Surrogate-model predictions

Within surrogate HSE06 hybrid DFT, substitutional chlorine on the sulfur site neighboring substitutional indium on the zinc site (ClS–InZn) in cubic ZnS is found to have a binding energy (positive if they attract) (Cl_S(+1) + In_Zn(0) + e⁻ → Cl_S–In_Zn(0)) of 0.55 eV.